Machine-learning estimates, not calculations

| Crystal | Theory | Remark | Work of separation [J m-2] |
|---|---|---|---|
| Pt6Si5(001) (P21/m)/FePt(100) (P4/mmm) | estimated r2SCAN+rVV10 | - | 4 |
| P213 PtAl(110) on I222 Ag2BaSnS4(001) | estimated r2SCAN+rVV10 | this method failed a lab check: work of separation | 1.2 |
| P4/mmm PdHg(101) on P6/mmm ScB2(10-11) | estimated r2SCAN+rVV10 | - | 2.3 |
| Ti2O(0001) (P-3m1)/OsP2(010) (Pnnm) | estimated r2SCAN+rVV10 | this method failed a lab check: work of separation | 5.6 |
| GeO2(110) (P42/mnm)/NiCl2(0001) (R-3m) | estimated r2SCAN+rVV10 | - | 0.3 |
| Ti3AlN(100) (Pm-3m)/Na(100) (Im-3m) | estimated r2SCAN+rVV10 | - | 0.9 |
| TaRu(110) (P4/mmm)/Y2Ge2O7(100) (P43212) | estimated r2SCAN+rVV10 | this method failed a lab check: work of separation | 2.5 |
| Cu(001) on Nb2C(01−12) (anti-CdI2 structure) | estimated r2SCAN+rVV10 | this method has passed no lab check, and failed one on pairs that react | 3.2 |
| TaB2(10-12) (P6/mmm)/LaPd3(110) (Pm-3m) | estimated r2SCAN+rVV10 | - | 3.5 |
| CoPt(001) (P4/mmm)/CdTe(100) (F-43m) | estimated r2SCAN+rVV10 | this method failed a lab check: work of separation | 2 |
| Ti3AlC2(0001) (P63/mmc)/Pd7Se4(110) (P21212) | estimated r2SCAN+rVV10 | - | 4.4 |
| TaSe3(10-2) (P21/m)/SrGd2O4(001) (Pnma) | estimated r2SCAN+rVV10 | this method failed a lab check: work of separation | 0.9 |
| Ba3P2O8(0001) (R-3m)/SiO2(01-11) (P3221) | estimated r2SCAN+rVV10 | - | 0.7 |
| Fm-3m YH2(110) on Pnma TiSi(110) | estimated r2SCAN+rVV10 | - | 2.1 |
| P-6m2 ZrTe(10-10) on Im-3m Nb(110) | estimated r2SCAN+rVV10 | - | 2.2 |
| MnP-type NiSi(210) covered by Cu3Au(111) | estimated r2SCAN+rVV10 | this method has passed no lab check, and failed one on pairs that react | 2.9 |
| Nb3Sn(111) (Pm-3n)/PrMg(100) (Pm-3m) | estimated r2SCAN+rVV10 | - | 2.6 |
| ScSe(100) (Fm-3m)/ZrH2(101) (I4/mmm) | estimated r2SCAN+rVV10 | - | 1 |
| Ta5N6(10-10) (P63/mcm)/Ca2SiO4(100) (Pnma) | estimated r2SCAN+rVV10 | this method failed a lab check: work of separation | 1.5 |
| Fm-3m Rh(110) on P4/mmm TaRu(111) | estimated r2SCAN+rVV10 | - | 6.4 |
| NdCd(110) (Pm-3m)/CsH(110) (Fm-3m) | estimated r2SCAN+rVV10 | this method failed a lab check: work of separation | 0.8 |
| IrO2(101) (P42/mnm)/RuAl(110) (Pm-3m) | estimated r2SCAN+rVV10 | - | 3.5 |
| P-3m1 Sc2C(0001) on Cmc21 Si2N2O(010) | estimated r2SCAN+rVV10 | this method failed a lab check: work of separation | 3.1 |
| rock salt-type MgO(110) covered by Ba(110) | estimated r2SCAN+rVV10 | this method failed a lab check: a work of adhesion's change between two substrates | 1.4 |
| Xe(111) (Fm-3m)/InAs(110) (F-43m) | estimated r2SCAN+rVV10 | - | 0.2 |
| BN(0001) (P63/mmc)/Ba2PCl(10-14) (R-3m) | estimated r2SCAN+rVV10 | - | 0.3 |
| Pm-3m Ba3SnO(110) on Pm-3m MgPd(110) | estimated r2SCAN+rVV10 | - | 1 |
| YPt2(111) (Fd-3m)/ScPd3(111) (Pm-3m) | estimated r2SCAN+rVV10 | - | 3.4 |
| PrMg2(100) (Fd-3m)/Hf(10-10) (P63/mmc) | estimated r2SCAN+rVV10 | - | 2.5 |
| Cu6Sn5(001) (C2/c)/TaAs2(20-1) (C2/m) | estimated r2SCAN+rVV10 | - | 1.7 |
| orthorhombic perovskite-type NaTaO3(001) covered by Ti(0001) | estimated r2SCAN+rVV10 | this method failed a lab check: a work of adhesion's change between two substrates | 2.6 |
| Ag3PS4(100) (Pmn21)/BiPO4(10-10) (P3121) | estimated r2SCAN+rVV10 | - | 0.3 |